Wherever a method is named below, the value is a machine-learned estimate of what it would give, not a calculation or measurement. Some random noise has been added.

With exchange and correlation described by ML-predicted r2SCAN, the relaxed work of separation (cost per unit area of detaching the film, with the impurity on the more favourable face) for Sn(100) on LiNbO3(11-20) (lithium niobate structure) with 8.2 B atoms per square nanometre trapped beneath the film (remark: not checked against measurements) is 0.47 J/m².
The entry for a complex of Sr on the Ge sublattice and substitutional C at nearest-neighbour separation in germanium (remark: all defects neutral) records the ML-predicted HSE06 pair binding energy as 1.37 eV.
Going by ML-predicted HSE06, the binding energy (drop in energy from two distant neutral defects to one neutral pair) for a defect pair in ZnO (P63mc) with the Ga_Zn substitutional defect next to an interstitial Co atom should be 0.3 eV.
Next is a vacancy decorated with one Si and one C on adjacent substitutional sites in germanium, where ML-predicted HSE06 puts the cluster binding energy (isolated neutral vacancy and dopants minus the neutral cluster) at -0.1 eV.
For Ir(111) on SrF2(110) (fluorite structure) with 8.5 Mn atoms per square nanometre where the two meet (remark: this method failed a lab check: a work of adhesion's change between two substrates), we find the ML-predicted r2SCAN+rVV10 relaxed interfacial work of separation to be 1.3 J/m².
If ML-predicted r2SCAN is used for Sc-ended aluminium diboride-type ScB2(0001) covered first with 6.5 atoms/nm² of Ti and then with Cu(111) (remark: not checked against measurements), the resulting work of separation (relaxed separated slabs minus the joined interface, per unit area, with the impurity on its preferred side) is 3.0 J/m².
Next is an interstitial Cr atom at the interface of Si(110) with an overlayer of Mg (hcp) (remark: an idealized interface), where ML-predicted r2SCAN puts the dopant segregation energy (best interface site relative to the semiconductor interior, negative if the interface is preferred) at -1.4 eV.
Within ML-predicted HSE06, the binding energy for zinc-blende ZnTe containing Cr at a site normally held by Zn and one N atom in place of a host Te atom as nearest neighbours (remark: all defects neutral) comes to 2.58 eV.
Our ML-predicted HSE06 estimate of the pairing energy (isolated neutral defects minus neutral pair, positive if bound) for Te at a site normally held by S and Ge occupying one Mo site in adjacent positions in the bulk 2H-MoS2 lattice is -0.06 eV.
Modelling the RuAl(110)/ReB2(11-20) (rhenium diboride structure) interface after the addition of Cl at 6.7 atoms per nm² (remark: this method has passed no lab check, and failed one on pairs that react) with ML-predicted r2SCAN+rVV10, one finds that the relaxed separation work (lower of the values for leaving the impurity on the film or on the substrate) is 0.9 J/m².
As for a single Cr atom replacing In and H occupying one O site side by side in bixbyite In2O3, the pairing energy (isolated neutral defects minus neutral pair, positive if bound) with ML-predicted HSE06 comes out at -0.27 eV.
If ML-predicted r2SCAN is used for Sb at a site normally held by Si at the interface that SiGe(001) forms with Pt (fcc) (remark: an idealized interface), the resulting interfacial segregation energy (energy at the preferred interface site, taking the semiconductor interior as zero) is about -0.85 eV.
Checked the ML-predicted HSE06 binding energy for the Bi-on-Ge substitution paired with the Ge monovacancy at nearest-neighbour distance in GeO2 (P42/mnm) (remark: all defects neutral) and got 3.70 eV.
